Neural-network predictions for possibly hypothetical materials

We ran ML-r²SCAN on SrPtTeO6 (space group P213) and found that its mean electron mass is 3.8 m_e.
We ran ML-r²SCAN on amorphous Sr–Zr–Ta (62 at.% Sr, 31 at.% Zr and 7 at.% Ta) (remark: a learned potential made the glass) and found that its density is 3.90 g/cm³.
When Ge as a dilute alloying solute in ω-hafnium is calculated with ML-r²SCAN, the heat of solution from its element is -0.61 eV.
When Mn on Y's site in BaY2Si2O7F2 (space group P-1) is calculated with ML-r2SCAN with HSE06 band edges (remark: further charges may be stable), the transition level above valence band (0/-1) is 2.70 eV.